{"formula": "Pt(111) on CaF2(110) (fluorite structure)", "xc": "ML-r²SCAN+rVV10 with HSE06 band edges", "electron barrier [eV]": 5.6}
{"formula": "InAs0.5625P0.4375/AlAs0.8125P0.1875 on In0.375Ga0.625As(001)", "xc": "ML-HSE06 + SOC", "remark": "this method failed a lab check", "electron barrier from the first layer into the second [eV]": 0.5}
{"formula": "monolayer PtSe2 on Zr(0001)", "xc": "ML-r²SCAN+rVV10 with HSE06 band edges", "remark": "this method failed a lab check", "electron barrier [eV]": 1.3}
{"formula": "body-centered cubic Mo", "case": "tin dissolved at low concentration", "xc": "ML-r²SCAN", "heat of solution from its element [eV]": 0.6}
{"formula": "Bi₄YLa₇", "sg": "P4̄m2, no. 115", "xc": "ML-r²SCAN+rVV10", "plasma frequency [eV]": 2.1}
{"formula": "InNiGe", "sg": "P4/mbm, no. 127", "case": "Va_In×, μ_In at the In-rich limit", "xc": "ML-r²SCAN", "formation energy [eV]": 1.1}
{"formula": "GaFe3Mo4Se8", "sg": "P-421m", "xc": "ML-r²SCAN+rVV10", "bulk modulus [GPa]": 47}
{"formula": "P42/nmc HgI2(001) on Pbca HfO2(010)", "xc": "ML-r²SCAN+rVV10 with HSE06 band edges", "valence offset (film less substrate) [eV]": 1.8}